Rough figures, taken from calculations and perturbed at random

Task: estimate the approximate HSE06 result for substitutional Fe on the Ga site as a nearest neighbour of As substituting for N in α-GaN.
Answer: binding energy (positive if they attract) (Fermi level at mid-gap) 0.04 eV

Task: estimate the approximate r2SCAN result for Nb_Ge with a neighbouring V_Ge in the -3 charge state in GeO2 (rutile).
Answer: migration barrier (along [0 0 1]) 4.26 eV

Task: estimate the approximate HSE06 result for substitutional Cl on the O sublattice next to a H_i interstitial in α-Al2O3.
Answer: E(+2/0) − E_VBM 5.18 eV

Task: estimate the approximate HSE06 result for a complex of a V_Hf vacancy and a H_i interstitial in monoclinic HfO2.
Answer: -1/-3 thermodynamic level below the CBM 3.3 eV

Q: What does approximate HSE06 give for Mg on Sc's site in cubic Sc2O3 (space group Ia-3)?
A: The 0/-1 level relative to the VBM is 0.64 eV.

Q: What does approximate HSE06 give for the 1NN complex of P on the Se sublattice with the W vacancy in bulk 2H-WSe2 (remark: P_Se–v_W(-3) may not be converged; P_Se–v_W can rearrange into a lower defect)?
A: The energy released by the reaction P_Se(-1) + v_W(-2) → P_Se–v_W(-3) is -0.14 eV.

Q: What does approximate HSE06 give for the N_C-Si_C pair in 4H-SiC?
A: The binding energy of the neutral pair is 0.27 eV.

Q: What does approximate HSE06 give for N at a Se site paired with a Zn vacancy in zinc-blende ZnSe (space group F-43m) (remark: N_Se–v_Zn can rearrange into a lower defect)?
A: The binding energy for N_Se(-1) + v_Zn(-2) → N_Se–v_Zn(-3) is -1.32 eV.

Q: What does approximate HSE06 give for a nearest-neighbor pair of a Li interstitial and S in place of one O atom in beta-Ga2O3 (space group C2/m)?
A: The ε(+3/+1) referenced to the valence band edge is 1.38 eV.

Q: What does approximate HSE06 give for the first-neighbour pair formed by the N-on-O substitution and Zn at a site normally held by In in bixbyite In2O3?
A: The transition level below conduction band (+4/+3) is 1.78 eV.

Task: estimate the approximate HSE06 result for Hf substituting for Si next to a vacant Si site in alpha-quartz SiO2 (space group P3221) (remark: Hf_Si–v_Si can rearrange into a lower defect).
Answer: binding energy associated with Hf_Si(0) + v_Si(0) → Hf_Si–v_Si(0) 2.35 eV

Task: estimate the approximate r2SCAN result for Cl atom at an interstitial site, q = +1 in ZnTe (zinc-blende) (remark: The final single points moved r2SCAN's barrier by -0.15 eV, so it depends on the k-points, or on which electronic state a run finds).
Answer: energy barrier for diffusion (excluding formation) (in all three dimensions) 0.12 eV